Machine-learning estimates, not calculations

At the surrogate r2SCAN+rVV10 level, I-42d copper indium diselenide (101) on a R-3m cesium dichloroiodide (10-11) substrate shows a work per unit area to separate the interface into two free surfaces of 0.63 J/m². At the surrogate r2SCAN+rVV10 level, P6<sub>3</sub>/mmc molybdenum ditelluride (0001) on a Pnma barium carbonate (001) substrate shows a work per unit area to separate the interface into two free surfaces of 0.27 J/m². At the surrogate r2SCAN+rVV10 level, P-3m1 PtTe2(0001) on P-31m InSiTe3(0001) (remark: this method failed a lab check: work of separation) shows a work per unit area to separate the interface into two free surfaces of 0.41 J/m². According to surrogate r2SCAN+rVV10, Im-3m potassium (100) on a Pm-3m cobalt aluminide (100) substrate has a work per unit area to separate the interface into two free surfaces of 1.09 J/m². According to surrogate r2SCAN+rVV10, P63/mmc V2GaC(0001) on P63/mmc Ru(10-10) has a work per unit area to separate the interface into two free surfaces of 5.88 J/m². According to surrogate r2SCAN+rVV10, I4/mmm Sr<sub>4</sub>As<sub>2</sub>O (110) on a Cmc2<sub>1</sub> Rb<sub>2</sub>Se<sub>3</sub> (110) substrate has a work per unit area to separate the interface into two free surfaces of 0.59 J/m². According to surrogate r2SCAN+rVV10, Cmcm CaAg(010) on I4/mcm Mo2B(211) has a work per unit area to separate the interface into two free surfaces of 2.13 J/m². At the surrogate r2SCAN+rVV10 level, P6/mmm yttrium diboride (10-11) on a Fm-3m sodium selenide (111) substrate (remark: this method failed a lab check: work of separation) shows a work per unit area to separate the interface into two free surfaces of 0.66 J/m². According to surrogate r2SCAN+rVV10, Fm-3m Ag(100) on Pm-3m VTc(110) has a work per unit area to separate the interface into two free surfaces of 3.04 J/m². At the surrogate r2SCAN+rVV10 level, Pt(001) on Zr-ended CaZrO3(010) (orthorhombic perovskite structure) (remark: this method failed a lab check: a work of adhesion's change between two substrates) shows a reversible work per unit area to separate the interface into two free surfaces of 1.85 J/m². At the surrogate r2SCAN+rVV10 level, Cmcm Sr<sub>3</sub>Sn<sub>2</sub>O<sub>7</sub> (100) on an Ibam silicon diselenide (010) substrate shows a work per unit area to separate the interface into two free surfaces of 0.28 J/m². According to surrogate r2SCAN+rVV10, P63/mcm Nb5N6(0001) on Pm-3m ZrRu(110) has a work per unit area to separate the interface into two free surfaces of 2.85 J/m². At the surrogate r2SCAN+rVV10 level, I4/mmm MoSi2(110) on Fm-3m K2O(111) (remark: this method failed a lab check: work of separation) shows a work per unit area to separate the interface into two free surfaces of 0.69 J/m². At the surrogate r2SCAN+rVV10 level, Fm-3m thorium monoselenide (100) on a Pm-3m TiIr<sub>3</sub> (100) substrate shows a work per unit area to separate the interface into two free surfaces of 3.45 J/m². According to surrogate r2SCAN+rVV10, P-62m tantalum nitride (11-20) on an I-42d copper aluminum diselenide (101) substrate (remark: this method failed a lab check: work of separation) has a work per unit area to separate the interface into two free surfaces of 0.9 J/m². At the surrogate r2SCAN+rVV10 level, P-3m1 HfTe2(0001) on Fm-3m TbN(100) (remark: this method failed a lab check: work of separation) shows a work per unit area to separate the interface into two free surfaces of 0.52 J/m². At the surrogate r2SCAN+rVV10 level, P6/mmm yttrium disilicide (11-20) on a Fm-3m rubidium hexachlorostannate (111) substrate (remark: this method failed a lab check: work of separation) shows a work per unit area to separate the interface into two free surfaces of 0.56 J/m². According to surrogate r2SCAN+rVV10, P-31c Ti3O(0001) on Fddd TiGe2(010) has a work per unit area to separate the interface into two free surfaces of 3.88 J/m². At the surrogate r2SCAN+rVV10 level, Hf(0001) on ReB2(11−20) (rhenium diboride structure) (remark: this method has passed no lab check, and failed one on pairs that react) shows a reversible work per unit area to separate the interface into two free surfaces of 5.36 J/m². At the surrogate r2SCAN+rVV10 level, Fm-3m diiridium phosphide (110) on a Fm-3m titanium carbide (100) substrate shows a work per unit area to separate the interface into two free surfaces of 3.23 J/m². At the surrogate r2SCAN+rVV10 level, I4/mmm tungsten disilicide (110) on a Fd-3m LiGa (111) substrate shows a work per unit area to separate the interface into two free surfaces of 1.99 J/m². According to surrogate r2SCAN+rVV10, Cmcm zirconium monosilicide (001) on an I-42d CaGeN<sub>2</sub> (100) substrate (remark: this method failed a lab check: work of separation) has a work per unit area to separate the interface into two free surfaces of 2.67 J/m². At the surrogate r2SCAN+rVV10 level, C2/m Nb6C5(11-1) on P63/mmc Mg(10-11) shows a work per unit area to separate the interface into two free surfaces of 2.54 J/m². At the surrogate r2SCAN+rVV10 level, the rock salt-structured potassium chloride (110)/tungsten (110) interface (remark: this method failed a lab check: a work of adhesion's change between two substrates) shows a reversible work per unit area to separate the interface into two free surfaces of 0.58 J/m².